Compound  Symmetry  Method  Estimated band gap [eV]
Na3LiZn5F14  No. 65  ML-HSE  6.4
Cs12TlH6Br3F4  No. 74  ML-HSE  3.9
SrSn(PO4)2  C2/m  ML-GW (G0W0@r²SCAN)  7.3
Sc6PdS4  Cmcm  ML-HSE  0.0